Output of a DFT surrogate for materials that may not exist:

TiOCl$_{3}$ [#4], V$_{\mathrm{O}}$
functional: ML-DD-RSH-CAM
remark: further charges may be stable
transition level above valence band (+1/0): 2.2 eV